Estimates for ideal, clean interfaces

1. orthorhombic FeSe2 (101) with a tetragonal TaP (101) overlayer: ML-predicted r2SCAN+rVV10 (remark: this method failed a lab check: work of separation) W_sep 1.52 J/m²